Properties predicted by machine learning for known or invented materials (not first-principles results)

ML-r2SCAN shifted to the HSE06 gap predicts that Ba3PrY3F17 [Immm] has a long-wavelength refractive index of 1.76.